Estimates, from a fitted model

Columns: ML-estimated E_g [electron volts]; ML-estimated characteristic Debye temperature [kelvins]
K5Zn9GeN9: 1.72 396
Ga5AgTe8: 1.05 196
NaLa3SiTe7: 1.44 185
Ta0.97W0.03Cl3: 1.25 181
Be3S2: 2.59 701
Ba0.38Sr0.62MnO3: 2.24 451
Ce0.98La0.02Ta3O9: 3.04 441
CsGd5Cd4Te12: 1.49 151